Surrogate-model predictions for materials that may not exist (not calculations):

- CuMoO₄ [C2/m], interchange of one Mo atom and one Cu atom, charge: 0: ML-r²SCAN+U energy to exchange two nearby atoms 3.69 eV